ML-r2SCAN+rVV10 with HSE06 band edges predicts that AgMg(110) deposited on AlF3(01−12) has a Schottky barrier Φn of 2.0 eV. ML-r2SCAN+rVV10 with HSE06 band edges predicts that NiAl(110) deposited on Nb2O5(100) has a Schottky barrier Φn of 0.4 eV. ML-r2SCAN+rVV10 with HSE06 band edges gives Y(0001) on Sc2O3(110) (bixbyite structure) a Schottky barrier Φn of 1.1 eV. ML-r2SCAN+rVV10 with HSE06 band edges predicts that CuZn(110) deposited on SrHfO3(001) has a Schottky barrier Φn of 2.2 eV. ML-r2SCAN+rVV10 with HSE06 band edges gives Ba(110) on In2O3(110) (bixbyite structure) a Schottky barrier Φn of -0.7 eV. ML-r2SCAN+rVV10 with HSE06 band edges gives Pt3Sn(111) deposited on BiOCl(001) a Schottky barrier Φn of 0.4 eV. ML-r2SCAN+rVV10 with HSE06 band edges gives W(110) deposited on BaO-terminated BaZrO3(001) a Schottky barrier Φn of 0.9 eV. ML-r2SCAN+rVV10 with HSE06 band edges predicts that Ag(001) deposited on CeO2(111) has a Schottky barrier Φn of 0.8 eV. ML-r2SCAN+rVV10 with HSE06 band edges predicts that Cu3Au(111) deposited on K-terminated KMgF3(001) has a Schottky barrier Φn of 5.7 eV. ML-r2SCAN+rVV10 with HSE06 band edges gives CuAu(101) deposited on PbF2(111) a Schottky barrier Φn of 2.5 eV. ML-r2SCAN+rVV10 with HSE06 band edges predicts that Ta(110) deposited on MgWO4(010) has a Schottky barrier Φn of 0.5 eV. ML-r2SCAN+rVV10 with HSE06 band edges predicts that Re(0001) deposited on NaF(001) has a Schottky barrier Φn of 4.2 eV. ML-r2SCAN+rVV10 with HSE06 band edges predicts that Sb(0001) deposited on TeO2(100) has a Schottky barrier Φn of 1.9 eV. ML-r2SCAN+rVV10 with HSE06 band edges gives Pb(111) deposited on MgTiO3(10−14) a Schottky barrier Φn of 0.9 eV. ML-r2SCAN+rVV10 with HSE06 band edges predicts that Rh(111) deposited on LiF(001) has a Schottky barrier Φn of 6.5 eV. ML-r2SCAN+rVV10 with HSE06 band edges predicts that W(110) deposited on CaZrO3(001) has a Schottky barrier Φn of 1.4 eV. ML-r2SCAN+rVV10 with HSE06 band edges gives Cu(001) deposited on anatase-structured TiO2(001) a Schottky barrier Φn of 0.2 eV. ML-r2SCAN+rVV10 with HSE06 band edges predicts that Ti(0001) deposited on AlF3(11−20) has a Schottky barrier Φn of 3.1 eV. ML-r2SCAN+rVV10 with HSE06 band edges gives Bi(0001) deposited on LaAlO3(10−14) a Schottky barrier Φn of 1.8 eV. ML-r2SCAN+rVV10 with HSE06 band edges predicts that Ta(110) deposited on SnO2(110) has a Schottky barrier Φn of -0.5 eV. ML-r2SCAN+rVV10 with HSE06 band edges predicts that Cd(0001) deposited on baddeleyite-structured ZrO2(001) has a Schottky barrier Φn of 0.9 eV. ML-r2SCAN+rVV10 with HSE06 band edges gives Rh(001) deposited on Sn-terminated SrSnO3(010) a Schottky barrier Φn of 1.3 eV. ML-r2SCAN+rVV10 with HSE06 band edges gives NiAl(110) on Sr-ended SrZrO3(010) (orthorhombic perovskite structure) a Schottky barrier Φn of 1.5 eV. ML-r2SCAN+rVV10 with HSE06 band edges predicts that Cd(0001) on Si3N4(0001) (β-silicon nitride structure) has a Schottky barrier Φn of 3.6 eV. ML-r2SCAN+rVV10 with HSE06 band edges gives Os(0001) deposited on AlN(11−20) a Schottky barrier Φn of 3.2 eV. ML-r2SCAN+rVV10 with HSE06 band edges gives Pd(001) deposited on LaPO4(010) a Schottky barrier Φn of 4.2 eV. ML-r2SCAN+rVV10 with HSE06 band edges predicts that TiN(001) deposited on BiOCl(001) has a Schottky barrier Φn of -0.4 eV. ML-r2SCAN+rVV10 with HSE06 band edges predicts that Cu3Au(111) deposited on Ca-terminated CaSnO3(010) has a Schottky barrier Φn of 0.9 eV. ML-r2SCAN+rVV10 with HSE06 band edges predicts that Ag(001) deposited on CaSnO3(001) has a Schottky barrier Φn of 0.9 eV. ML-r2SCAN+rVV10 with HSE06 band edges gives Sc(0001) deposited on Hf-terminated SrHfO3(101) a Schottky barrier Φn of 1.2 eV. ML-r2SCAN+rVV10 with HSE06 band edges predicts that Re(0001) deposited on Ta3N5(011) has a Schottky barrier Φn of 0.3 eV.